a-Zr-Te-O (cation ratio Zr:Te = 51:49) was studied in ML-DFT-r2SCAN (remark: a learned potential made the glass), where its static k value equals 18.7. Within ML-r2SCAN+rVV10 with HSE06 band edges, Al3Sc(111) in contact with LaAlO3(11−20) (rhombohedral perovskite type) is found to have a barrier height ΦBn of 1.13 eV. Within ML-DFT-r2SCAN, amorphous lanthanum aluminum titanium oxide (La0.5Al0.39Ti0.11O1.555) (remark: a learned potential made the glass) is found to have a static k value of 18.4. Cs2BiSb [P2_1/c] was studied in ML-DFT-r2SCAN, where its B0 equals 10.4 GPa. Within ML-DFT-r2SCAN, CaLaCoMoO6 [Pc] is found to have a B0 of 162 GPa. Within ML-DFT-r2SCAN, Th2PdB10 [Pbam] is found to have a B0 of 206 GPa. cubic CsCl(110) on tetragonal Ca4Sb2O(001) was studied in ML-r2SCAN+rVV10 with HSE06 band edges, where its valence band offset (CsCl relative to Ca4Sb2O) equals -4.34 eV. Ir(111) in contact with Sr-ended SrHfO3(010) (orthorhombic perovskite type) was studied in ML-r2SCAN+rVV10 (remark: this method failed a lab check), where its interface separation energy equals 1.01 J/m². K2IBrN2F6 [Cm] was studied in ML-DFT-r2SCAN, where its average electron effective mass equals 2.34 m₀. Mn4Ta2O9 [P-3c1] was studied in ML-DFT-r2SCAN, where its average linear thermal expansion coefficient at room temperature equals 8.6 10⁻⁶/K. C4H16Mn2N2O14P2 [P21/c] was studied in ML-r2SCAN+U, where its ΔEf equals -1.25 eV atom⁻¹. Within ML-DFT-r2SCAN, the (112) surface of palladium monogermanide [P4/mmm] is found to have a work function of 4.62 eV. Within ML-r2SCAN with HSE06 band edges, a PtGa2/H-terminated diamond(111) stack (remark: this method failed a lab check) is found to have a barrier height ΦBn of 4.80 eV. Within ML-DFT-r2SCAN, barium disilicate [Cmce] is found to have an average electron effective mass of 0.47 m₀. Within ML-DFT-r2SCAN, a single zinc impurity atom in zirconium [Im-3m] is found to have an enthalpy of solution from the pure element of -0.22 eV. Within ML-DFT-r2SCAN, MgNiAu4 [Cmcm] is found to have a plasma frequency ωp of 5.06 eV. Within ML-r2SCAN with HSE06 band edges, a Se antisite on the P site (Se(P)) in LiGePSe [R3m] (remark: further charges may be stable) is found to have a (1+/0) level relative to the valence band maximum of 0.73 eV. Within ML-DFT-r2SCAN, Zr3ScBi2P2 [C2/c] is found to have a modulus of rigidity of 58 GPa. Ca16Mg7CuH16 [Immm] was studied in ML-r2SCAN+rVV10, where its B0 equals 34.0 GPa. amorphous Si84Ca16 oxynitride with 44% N was studied in ML-r2SCAN+rVV10 (remark: a learned potential made the glass), where its mass density equals 2.75 g/cm^3. amorphous Fe67W11B13Co9 was studied in ML-DFT-r2SCAN (remark: a learned potential made the glass), where its energy of formation equals 0.14 eV atom⁻¹. Within ML-r2SCAN+rVV10, a-ITZO (In:Zn:Sn = 58:28:14) (remark: a learned potential made the glass) is found to have a mass density of 6.59 g/cm^3. ZnGaS2 [P2_1] (at a temperature of 300 K) was studied in ML-DFT-r2SCAN, where its isotopically pure lattice thermal conductivity equals 6.2 W/(m·K). P63/mmc AgAlO2(10-10) on Im-3m Fe(110) was studied in ML-r2SCAN+rVV10 (remark: this method failed a lab check), where its work of separation per unit area equals 2.17 J/m². Lu2Te3O12 [Pbcn] was studied in ML-DFT-r2SCAN, where its ΔEf equals -1.85 eV atom⁻¹. Na3TlF6 [P2_1/c] was studied in ML-r2SCAN+rVV10, where its modulus of rigidity equals 20.4 GPa. Within ML-r2SCAN+rVV10, the (10-14) surface of SrHfAs2 [R-3m] is found to have a work function of 3.76 eV. Sr7Cd7Ga7Fe8MoO39 [C2/m] was studied in ML-r2SCAN+U (remark: without LO-TO splitting), where its highest-frequency Γ mode without LO–TO splitting equals 749 cm^-1. Within ML-DFT-r2SCAN, a-Y-H-Fe (32 at.% H and 15 at.% Fe, balance Y, ρ = 2.455 g/cm³) (remark: a learned potential made the glass) is found to have a static k value of 15.9. Pb(111) in contact with Ti-ended TiB2(0001) (aluminium diboride type) was studied in ML-r2SCAN+rVV10 (remark: this method failed a lab check), where its interface separation energy equals 2.86 J/m². A neutral Pd vacancy in Ag4PdF7 [P1] (Pd-rich) was studied in ML-DFT-r2SCAN, where its E_form equals 2.33 eV. The (10-11) surface of LaZr2N3 [P-3m1] was studied in ML-DFT-r2SCAN, where its work function equals 2.27 eV.